formula; symmetry; case; functional; remark; result
Ti15BC8; P21/c; -; ML-DFT (PBEsol); -; bulk modulus 183 GPa
ordered Ga0.2Al0.8P; Imm2; substitutional Bi on the Ga site (BiGa); ML-HSE06 hybrid DFT; further charges may be stable; transition level above valence band (+1/0) 0.88 eV
glassy AlYLaOx (Al:Y:La = 79:12:9); -; -; ML-r2SCAN+rVV10; a learned potential made the glass; formation energy -3.37 eV/atom
SrRe/Al2O3 interface; -; -; ML-r2SCAN meta-GGA; "a learned potential made the glass; this method failed a lab check"; effective work function 3.25 eV
amorphous Sc2Zr2O7 on monolayer MoS2; -; -; ML-r2SCAN with hybrid band edges; "a learned potential made the glass; this method failed a lab check"; electron barrier 2.32 eV
Cd2AlAsSe2; R3m; -; ML-HSE06 hybrid DFT; -; predicted band gap 1.67 eV
I41/amd HfSiO4(100) on F-43m AlAs(110); -; -; ML-r2SCAN+rVV10; this method failed a lab check; work of separation 1.21 J/m²
Sr5In2Sn3O14; P63mc; -; ML-r2SCAN meta-GGA; -; formation energy -2.40 eV per atom